1. Pd2B (010)/InAs (110): ML-r²SCAN+rVV10 with HSE06 band edges (remark: this method failed a lab check) electron barrier -0.2 eV
2. ScAs (100)/cubic ZnS (111)A: ML-r²SCAN+rVV10 with HSE06 band edges (remark: this method failed a lab check) electron barrier 1.8 eV
3. NbAs (101)/TiNiSn (110): ML-r²SCAN+rVV10 with HSE06 band edges (remark: this method failed a lab check) electron barrier 0.0 eV
4. AlB2 (0001)/KTbS2 (10-14): ML-r²SCAN+rVV10 with HSE06 band edges (remark: this method failed a lab check; 4f levels left out) electron barrier 1.5 eV